Surrogate-model predictions

| Formula | Symmetry | Case | Method | Association energy ((P(O)–Cr(i))^2+ from P(O)^0 + Cr(i)^2+, energy cost of separating the pair) [eV] |
|---|---|---|---|---|
| hafnium dioxide | Pca21 | P(O)–Cr(i) pair | ML-predicted HSE06 | 1.4 |